Surrogate-model predictions

monoclinic ZrO₂, copper at an interstitial site neighboring a silver dopant on a zirconium site / surrogate HSE06 / pair binding energy (energy cost of separating the pair) for Ag_Zr³⁻ + Cuᵢ¹⁻ → (Ag_Zr–Cuᵢ)⁴⁻: 0.19 eV
garnet Y₃Al₅O₁₂ [No. 230], antimony interstitial migration, charge state -1 / ML-r2SCAN / migration barrier: 0.9 eV
ZnO [P63mc], Si migration by the interstitial mechanism, wurtzite, charge +2 / ML-estimated r2SCAN / migration barrier: 0.99 eV
wurtzite GaN [No. 186], vacancy-assisted diffusion of substitutional bromine on nitrogen sites, charge state +1 / ML-estimated HSE06 / migration barrier: 4.38 eV
Si [Fd-3m], Ru migration by the vacancy mechanism, diamond-cubic, on Si's site, paired with a vacancy of Si, charge -1 / ML-predicted r2SCAN / migration barrier: 1.52 eV
ZrSiO₄ [No. 141], yttrium dopant on a zirconium site neighboring an arsenic dopant on an oxygen site / surrogate HSE06 (remark: shallow levels aren't counted) / (0/1-) CTL below the CBM: 3.42 eV
HfO2 [Pca21], As on O's site next to interstitial Cr / estimated HSE06 (remark: shallow levels aren't counted) / (1-/2-) CTL below the CBM: 0.84 eV
2H-WSe₂ [No. 194], chlorine dopant on a selenium site neighboring a bromine dopant on a selenium site / surrogate HSE06 / pair binding energy (energy cost of separating the pair) for Br_Se¹⁺ + Cl_Se¹⁺ → (Br_Se–Cl_Se)²⁺: -0.23 eV
rhombohedral perovskite LaAlO₃, tin dopant on an aluminum site neighboring a hafnium dopant on an aluminum site / estimated HSE06 (remark: shallow levels aren't counted) / (1+/0) CTL above the VBM: 5.22 eV
bixbyite In₂O₃ [No. 206], hafnium dopant on an indium site neighboring a barium dopant on an indium site / ML-predicted HSE06 (remark: shallow levels aren't counted) / (1+/0) CTL above the VBM: 0.51 eV
ZnTe [F-43m], Si migration by the vacancy mechanism, zinc-blende, on Te's site, paired with a vacancy of Te, charge +2 / ML-r2SCAN / migration barrier: 1.35 eV
cubic CaF₂, phosphorus dopant on a fluorine site neighboring a nitrogen dopant on a fluorine site / estimated HSE06 / pair binding energy (energy cost of separating the pair) for N_F¹⁻ + P_F¹⁺ → (N_F–P_F)⁰: 3.82 eV
alpha-quartz SiO₂ [No. 154], silicon interstitial neighboring potassium at an interstitial site / estimated HSE06 (remark: shallow levels aren't counted) / (0/1-) CTL above the VBM: 7.02 eV
diamond-cubic Ge [No. 227], potassium at an interstitial site neighboring substitutional molybdenum / ML-predicted HSE06 / pair binding energy (energy cost of separating the pair) for Mo_Ge¹⁺ + Kᵢ¹⁺ → (Mo_Ge–Kᵢ)²⁺: -0.05 eV
α-Al₂O₃ [No. 167], tin dopant on an aluminum site neighboring a carbon dopant on an oxygen site / ML-predicted HSE06 / pair binding energy (energy cost of separating the pair) for Fermi level in the middle of the gap: 1.76 eV
C [Fd-3m], Ge on C's site next to interstitial Cr / ML-HSE06 / pair binding energy (energy cost of separating the pair) for Fermi level in the middle of the gap: 0.34 eV
2H-MoS2 [P63/mmc], Cu on Mo's site next to Se on S's site / ML-predicted HSE06 / pair binding energy (energy cost of separating the pair) for Fermi level in the middle of the gap: 0.15 eV
zinc-blende ZnSe [No. 216], vacancy-assisted diffusion of substitutional tellurium on selenium sites, charge state -2 / ML-HSE06 / migration barrier: 2.77 eV
cubic GaAs, lithium at an interstitial site neighboring a silicon dopant on an arsenic site / ML-predicted HSE06 / pair binding energy (energy cost of separating the pair) for neutral defects: 1.72 eV
rutile TiO₂, niobium dopant on a titanium site neighboring a beryllium dopant on a titanium site / estimated HSE06 / pair binding energy (energy cost of separating the pair) for neutral defects: 2.64 eV
zinc-blende CdTe [No. 216], hafnium interstitial migration, charge state +2 / ML-r2SCAN / migration barrier: 1.25 eV
cubic BN, lithium dopant on a boron site neighboring an aluminum dopant on a boron site / ML-estimated HSE06 (remark: shallow levels aren't counted) / (0/1-) CTL above the VBM: 1.28 eV
4H-SiC, fluorine at an interstitial site neighboring a nitrogen dopant on a silicon site / ML-predicted HSE06 / pair binding energy (energy cost of separating the pair) for Fermi level at the valence band maximum: 0.79 eV
wurtzite BeO [No. 186], lithium at an interstitial site neighboring a nitrogen dopant on an oxygen site / ML-estimated HSE06 / pair binding energy (energy cost of separating the pair) for neutral defects: 7.21 eV